Estimated by a model fitted to DFT

| crystal | method | remark | work of separation [J/m²] |
|---|---|---|---|
| HoTl(111) (Pm-3m)/TaB<sub>2</sub>(10-12) (P6/mmm) interface | ML-predicted r²SCAN+rVV10 | - | 3.1 |
| PbF<sub>2</sub>(110) (Fm-3m)/BaTiO<sub>3</sub>(110) (P4mm) interface | ML-predicted r²SCAN+rVV10 | - | 0.9 |
| P6322 Ni3N(0001) on Fd-3m HfMo2(111) | ML-predicted r²SCAN+rVV10 | - | 5.3 |
| Cu<sub>3</sub>TaTe<sub>4</sub>(110) (P-43m)/BaZrO<sub>3</sub>(110) (Pm-3m) interface | ML-predicted r²SCAN+rVV10 | - | 0.8 |
| KTaO<sub>3</sub>(110) (Pm-3m)/CaZrO<sub>3</sub>(100) (Pnma) interface | ML-predicted r²SCAN+rVV10 | - | 3 |
| TiSi<sub>2</sub>(001) (Fddd)/MoTe<sub>2</sub>(0001) (P6<sub>3</sub>/mmc) interface | ML-predicted r²SCAN+rVV10 | this method failed a lab check: work of separation | 0.7 |
| Cmcm TaB(001) on P63/mmc MoTe2(0001) | ML-predicted r²SCAN+rVV10 | this method failed a lab check: work of separation | 1.2 |
| Pt(110) (Fm-3m)/SrSi<sub>6</sub>N<sub>8</sub>(110) (Imm2) interface | ML-predicted r²SCAN+rVV10 | this method failed a lab check: work of separation | 3.4 |
| TiSi<sub>2</sub>(010) (Fddd)/TiO(20-1) (C2/m) interface | ML-predicted r²SCAN+rVV10 | - | 2.3 |
| HoAs(100) (Fm-3m)/Pb<sub>2</sub>OClF(010) (Cmme) interface | ML-predicted r²SCAN+rVV10 | this method failed a lab check: work of separation | 0.5 |
| TiSi<sub>2</sub>(010) (Cmcm)/NbGa<sub>3</sub>(101) (I4/mmm) interface | ML-predicted r²SCAN+rVV10 | - | 3.2 |
| PrH<sub>2</sub>(111) (Fm-3m)/ZrN(100) (Fm-3m) interface | ML-predicted r²SCAN+rVV10 | - | 1.5 |